{"compound": "Ra2ThZrO6", "space_group": "P2_1/c, monoclinic", "system": "neutral O monovacancy (VO), O-rich growth conditions", "method": "ML-r2SCAN", "formation enthalpy [eV]": 6.9}